# Learned estimates of DFT results for possibly hypothetical materials

Q: What does ML-r²SCAN give for the (10-11) AlSi64 surface in R-3m?
A: The surface energy is 1.44 J/m².

Task: estimate the ML-r²SCAN with HSE06 band edges result for Nb3Rh on InGaP2(001) (remark: this method failed a lab check).
Answer: electron barrier 0.76 eV

Q: What does ML-r²SCAN give for SrLa2Al2O7 in P21/c?
A: The formation energy is -3.50 eV per atom.

Task: estimate the ML-r²SCAN result for the (310) Pb3MgSeS3 surface in I-43m.
Answer: ionization energy 4.88 eV

Task: estimate the ML-r²SCAN+rVV10 result for 2L-NaF(H2O)2 (remark: this method failed a lab check).
Answer: work of separation 0.551 J/m²

Q: What does ML-r²SCAN+rVV10 give for LaPdSn4 in Cmcm?
A: The shear modulus is 23.4 GPa.

Task: estimate the ML-r²SCAN+rVV10 result for Cu10Bi6Sb4O25 in Pmc21.
Answer: electron effective mass 1.18 electron masses

Q: What does ML-r²SCAN give for the (001) surface of Be4SiN4 in P2/m?
A: The ionization energy is 4.92 eV.

Q: What does ML-r²SCAN and r²SCAN+rVV10 give for Al3Si4Sb3 in C2?
A: The electronic permittivity is 12.0.

Q: What does an ML model of a learned potential give for Te-As-Se-Ga glass (28 at.% As, 26 at.% Se and 11 at.% Ga, balance Te)?
A: The density is 4.99 g/cm³.

Q: What does ML-r²SCAN give for Rh2Pd6Zn6La in P4mm?
A: The formation energy is -0.59 eV per atom.

Task: estimate the ML-r²SCAN result for the (100) Ca3Ni4Al2 surface in C2/m.
Answer: work function 2.58 eV